Machine-learning estimates, not calculations

Task: estimate the surrogate HSE06 result for P on N's site next to Sc on B's site in h-BN (space group P63/mmc).
Answer: pair binding energy for P_N[1+] + Sc_B[0] ⇌ (P_N-Sc_B)[1+] (positive if bound) 1.05 eV

Q: What does surrogate HSE06 give for a vacancy of Zn next to interstitial Mn in InGaZnO4 (space group P2/m) (an ordered alloy)?
A: The pair binding energy for neutral pair from neutral constituents (positive if bound) is 6.19 eV.

Task: estimate the ML-predicted HSE06 result for an aluminum substitutional on zinc complexed with a fluorine interstitial in cubic zinc sulphide.
Answer: pair binding energy for Al_Zn[1+] + F_i[0] ⇌ (Al_Zn-F_i)[1+] (positive if bound) 0.23 eV

Q: What does surrogate HSE06 give for a vacancy of Ga next to a vacancy of Ga in wurtzite GaN (space group P63mc)?
A: The pair binding energy for EF at the VBM (positive if bound) is 0.63 eV.

Q: What does surrogate HSE06 give for a calcium substitutional on aluminum complexed with a carbon interstitial in wurtzite aluminum nitride?
A: The pair binding energy for Ca_Al[1−] + C_i[1+] ⇌ (Ca_Al-C_i)[0] (positive if bound) is 1.12 eV.

Q: What does ML-predicted HSE06 give for a lutetium substitutional on silicon complexed with antisite silicon on the nitrogen sublattice in β-silicon nitride?
A: The pair binding energy for Lu_Si[1+] + Si_N[2+] ⇌ (Lu_Si-Si_N)[3+] (positive if bound) is 4.69 eV.

Task: estimate the surrogate HSE06 result for a germanium substitutional on lanthanum complexed with a vanadium interstitial in hexagonal lanthana.
Answer: pair binding energy for Ge_La[1−] + vanadium_i[1+] ⇌ (Ge_La-vanadium_i)[0] (positive if bound) 1.49 eV

Task: estimate the ML-predicted HSE06 result for Hf on In's site next to S on O's site in bixbyite In2O3 (space group Ia-3).
Answer: pair binding energy for Hf_In[1+] + S_O[0] ⇌ (Hf_In-S_O)[1+] (positive if bound) -0.27 eV

Q: What does ML-estimated HSE06 give for a strontium substitutional on gallium complexed with interstitial oxygen in beta-gallium(III) oxide?
A: The pair binding energy for neutral pair from neutral constituents (positive if bound) is 1.59 eV.

Task: estimate the ML-predicted HSE06 result for Ca on Zn's site next to Ni on Zn's site in zinc-blende ZnSe (space group F-43m).
Answer: pair binding energy for neutral pair from neutral constituents (positive if bound) 0.13 eV

Task: estimate the estimated HSE06 result for a substitutional germanium dopant complexed with a substitutional oxygen dopant in diamond cubic silicon.
Answer: pair binding energy for Ge_Si[0] + O_Si[0] ⇌ (Ge_Si-O_Si)[0] (positive if bound) 0.45 eV

Task: estimate the ML-estimated HSE06 result for an indium substitutional on tin complexed with a phosphorus substitutional on oxygen in α-tin monoxide (space group P4/nmm).
Answer: pair binding energy for In_Sn[1−] + P_O[1−] + 2 h⁺ ⇌ (In_Sn-P_O)[0] (positive if bound) 0.49 eV

Task: estimate the estimated HSE06 result for Cl on O's site next to Lu on Al's site in α-Al2O3 (space group R-3c).
Answer: pair binding energy for Cl_O[1+] + Lu_Al[1+] ⇌ (Cl_O-Lu_Al)[2+] (positive if bound) 0.22 eV

Q: What does ML-HSE06 give for a sulfur substitutional on oxygen complexed with a lithium interstitial in polar orthorhombic hafnia (space group Pca21)?
A: The pair binding energy for neutral pair from neutral constituents (positive if bound) is 0.27 eV.

Task: estimate the ML-predicted HSE06 result for a beryllium interstitial complexed with a chromium interstitial in rutile titanium dioxide (space group P42/mnm).
Answer: pair binding energy for Fermi level at the host's own trapped hole's level (positive if bound) -0.09 eV

Q: What does estimated HSE06 give for a substitutional aluminum dopant complexed with an iron interstitial in diamond-cubic germanium?
A: The pair binding energy for Al_Ge[1−] + Fe_i[1+] + h⁺ ⇌ (Al_Ge-Fe_i)[1+] (positive if bound) is 0.59 eV.

Task: estimate the estimated HSE06 result for Zn on Si's site next to interstitial vanadium (V, which isn't a vacancy) in HfSiO4 (space group I41/amd).
Answer: pair binding energy for Zn_Si[2−] + vanadium_i[3+] ⇌ (Zn_Si-vanadium_i)[1+] (positive if bound) 3.46 eV

Q: What does estimated HSE06 give for a titanium substitutional on aluminum complexed with a copper interstitial in rhombohedral perovskite LAO?
A: The pair binding energy for Ti_Al[1+] + Cu_i[2+] ⇌ (Ti_Al-Cu_i)[3+] (positive if bound) is -0.23 eV.

Task: estimate the ML-predicted HSE06 result for a carbon substitutional on oxygen complexed with a fluorine substitutional on oxygen in MgO (magnesium oxide) (space group Fm-3m).
Answer: pair binding energy for C_O[2−] + F_O[1+] ⇌ (C_O-F_O)[1−] (positive if bound) 1.31 eV

Task: estimate the surrogate HSE06 result for a gallium substitutional on cerium complexed with a tin substitutional on cerium in ceria (cerium dioxide).
Answer: pair binding energy for Ga_Ce[1+] + Sn_Ce[1+] ⇌ (Ga_Ce-Sn_Ce)[2+] (positive if bound) 0.5 eV

Q: What does ML-estimated HSE06 give for O on N's site next to a vacancy of O in Si2N2O (space group Cmc21)?
A: The pair binding energy for O_N[1−] + V_O[1−] ⇌ (O_N-V_O)[2−] (positive if bound) is 0.57 eV.

Q: What does ML-estimated HSE06 give for Mn on Cu's site next to N on O's site in Cu2O (space group Pn-3m)?
A: The pair binding energy for Mn_Cu[1+] + N_O[0] ⇌ (Mn_Cu-N_O)[1+] (positive if bound) is 1.46 eV.

Task: estimate the ML-HSE06 result for C on O's site next to Cu on Be's site in wurtzite BeO (space group P63mc).
Answer: pair binding energy for C_O[3+] + Cu_Be[1+] ⇌ (C_O-Cu_Be)[4+] (positive if bound) 1.83 eV

Q: What does estimated HSE06 give for a gallium substitutional on zirconium complexed with an yttrium substitutional on zirconium in zircon-type ZrSiO4?
A: The pair binding energy for neutral pair from neutral constituents (positive if bound) is 0.72 eV.